Machine-learning estimates, not calculations

compound, method, remark, work of separation [J/m²]
tetragonal Zr2Si(101) on tetragonal K2UO4(001), ML-r2SCAN+rVV10, this method failed a lab check: work of separation, 1.5
tetragonal YB4(001) on body-centered cubic Na(111), ML-r2SCAN+rVV10, -, 2.1
cubic YPd3(110) on mullite-type Bi2Al4O9(100), ML-r2SCAN+rVV10, this method failed a lab check: work of separation, 2.4
cubic Mg2Ge(111) on orthorhombic ZrGeTe4(010), ML-r2SCAN+rVV10, -, 0.4
P42/mnm MoO2(100) on C2/m NbSb2(10-1), ML-r2SCAN+rVV10, -, 0.6
NiGe(011) covered by Zn(0001), ML-r2SCAN+rVV10, "this method has passed no lab check, and failed one on pairs that react", 1.6
I4/m Ti4O5(100) on I-42d AgInTe2(001), ML-r2SCAN+rVV10, this method failed a lab check: work of separation, 1.7
I4/mmm TiAl3(112) on Im-3m K(110), ML-r2SCAN+rVV10, -, 0.8